1. B2InMg2 (P-6m2): ML-DFT-r2SCAN bulk modulus 80 GPa
2. Ca3O6Se (P21/c): ML-DFT-HSE06 (remark: without LO-TO splitting) highest zone-center phonon 745 cm⁻¹